Machine-learning estimates, not calculations

With ML-HSE, we obtain for Mg on Si's site next to interstitial K in 4H-SiC (P63mc) a binding energy of the complex (Mg(Si)⁰ + K(i)¹⁺ → (Mg(Si)-K(i))¹⁺, energy cost of separating the pair) of 0.64 eV.
Calculations on La(Hf)–Sn(Hf) in ferroelectric orthorhombic hafnia with estimated HSE yield a binding energy of the complex (neutral pair from neutral constituents, energy cost of separating the pair) of 0.25 eV.
Calculations on vacancy-assisted diffusion of substitutional tellurium on oxygen sites in aluminum oxide (R-3c) (corundum, neutral charge state) with ML-predicted HSE yield a migration barrier of 5.11 eV.